* TiC/diamond(111) Schottky contact: ML-r2SCAN with HSE06 band edges (remark: this method failed a lab check) n-type barrier height 4.31 eV
* WIr3/GaN(0001) Schottky contact: ML-r2SCAN with HSE06 band edges (remark: this method failed a lab check) n-type barrier height 1.66 eV
* HfB2/InGaP2(110) Schottky contact: ML-r2SCAN with HSE06 band edges (remark: this method failed a lab check) n-type barrier height 0.72 eV
* ScPd2Ga/CdSe(0001) Schottky contact: ML-r2SCAN with HSE06 band edges (remark: this method failed a lab check) n-type barrier height -0.46 eV
* Sc3FeC4/β-Ga2O3(100) Schottky contact: ML-r2SCAN with HSE06 band edges (remark: this method failed a lab check) n-type barrier height 0.02 eV
* NbRh/Ga2AsSb(001) Schottky contact: ML-r2SCAN with HSE06 band edges (remark: this method failed a lab check) n-type barrier height 0.12 eV
* Ta2Ni/ZnO(000-1) Schottky contact: ML-r2SCAN with HSE06 band edges (remark: this method failed a lab check) n-type barrier height 0.09 eV
* ZrGe/AlN(000-1) Schottky contact: ML-r2SCAN with HSE06 band edges (remark: this method failed a lab check) n-type barrier height 2.17 eV
* Pt2Te3/diamond(001) Schottky contact: ML-r2SCAN with HSE06 band edges (remark: this method failed a lab check) n-type barrier height 4.19 eV
* VRh on 6H-SiC(0001): ML-r2SCAN with HSE06 band edges (remark: this method failed a lab check) n-type barrier height 1.10 eV
* MoNi4 on Ge(111): ML-r2SCAN with HSE06 band edges (remark: this method failed a lab check) n-type barrier height 0.62 eV
* TiFe2Ga on diamond(001): ML-r2SCAN with HSE06 band edges (remark: this method failed a lab check) n-type barrier height 3.95 eV
* Na/4H-SiC(0001) Schottky contact: ML-r2SCAN with HSE06 band edges (remark: this method failed a lab check) n-type barrier height 1.23 eV
* MgGa2/AlGaAs2(001) Schottky contact: ML-r2SCAN with HSE06 band edges (remark: this method failed a lab check) n-type barrier height 0.78 eV
* Ru2Si/GaN(0001) Schottky contact: ML-r2SCAN with HSE06 band edges (remark: this method failed a lab check) n-type barrier height 1.17 eV
* CuS/Ge(110) Schottky contact: ML-r2SCAN with HSE06 band edges (remark: this method failed a lab check) n-type barrier height 0.50 eV
* ScNiGa2 on GaN(000-1): ML-r2SCAN with HSE06 band edges (remark: this method failed a lab check) n-type barrier height 0.74 eV
* Mg3La/3C-SiC(110) Schottky contact: ML-r2SCAN with HSE06 band edges (remark: this method failed a lab check) n-type barrier height 0.57 eV
* LaCo5/diamond(111) Schottky contact: ML-r2SCAN with HSE06 band edges (remark: this method failed a lab check) n-type barrier height 3.94 eV
* YTe/SiGe(001) Schottky contact: ML-r2SCAN with HSE06 band edges (remark: this method failed a lab check) n-type barrier height 0.54 eV
* LaZn5/AlSb(001) Schottky contact: ML-r2SCAN with HSE06 band edges (remark: this method failed a lab check) n-type barrier height 0.70 eV
* Mo3Os/GaN(10-10) Schottky contact: ML-r2SCAN with HSE06 band edges (remark: this method failed a lab check) n-type barrier height 0.96 eV
* ErAu/SiGe(110) Schottky contact: ML-r2SCAN with HSE06 band edges (remark: this method failed a lab check; 4f levels left out) n-type barrier height 0.60 eV
* RhPb2/AlSb(110) Schottky contact: ML-r2SCAN with HSE06 band edges (remark: this method failed a lab check) n-type barrier height 0.98 eV
* Mg3La on Si(001), with segregated F: ML-r2SCAN with HSE06 band edges (remark: this method failed a lab check) n-type barrier height 0.23 eV
* IrSi on Ge(001): ML-r2SCAN with HSE06 band edges (remark: this method failed a lab check) n-type barrier height 0.63 eV
* VB/β-Ga2O3(-201) Schottky contact: ML-r2SCAN with HSE06 band edges (remark: this method failed a lab check) n-type barrier height -0.22 eV
* Pt/AlGaN2(0001) Schottky contact: ML-r2SCAN with HSE06 band edges (remark: this method failed a lab check) n-type barrier height 2.54 eV
* ScGe on Si(110), with segregated Se: ML-r2SCAN with HSE06 band edges (remark: this method failed a lab check) n-type barrier height 0.36 eV
* ZrGe/4H-SiC(0001) Schottky contact: ML-r2SCAN with HSE06 band edges (remark: this method failed a lab check) n-type barrier height 1.20 eV
* Lu/4H-SiC(000-1) Schottky contact: ML-r2SCAN with HSE06 band edges (remark: this method failed a lab check) n-type barrier height 1.89 eV
* ReO3/CdS(0001) Schottky contact: ML-r2SCAN with HSE06 band edges (remark: this method failed a lab check) n-type barrier height 0.69 eV